At the ML-r2SCAN level, Sc4TiV7Zn28Ir24 [P4_2/mnm] shows an unscreened plasma energy (minimum over polarisation directions) of 1.8 eV. According to ML-r²SCAN + SOC, Na2HfTe3 [C2/c] has an energy separation of the spin-split conduction bands of 0 meV.